Estimates for ideal, clean interfaces

{"compound": "Ti6O (0001) on a Ti3O (0001) substrate", "method": "ML-r2SCAN+rVV10", "ideal work of separation [J/m²]": 4.7}